Output of a DFT surrogate for possibly hypothetical materials (not first-principles results)

Compound; Symmetry; Functional; Phonon zero-point energy EZP [meV/atom]
hexagonal strontium peroxide (SrO2); P63mc, No. 186; ML-r2SCAN+U+rVV10; 53.5